a-Ge38Sb7Se55 / ML-r2SCAN with HSE06's shift (remark: a learned potential made the glass; this method failed a lab check) / predicted band gap energy by the Tauc method: 1.10 eV
Li2ZnSnS4 (Pmn21) / ML-r2SCAN meta-GGA / formation enthalpy: -1.04 eV atom⁻¹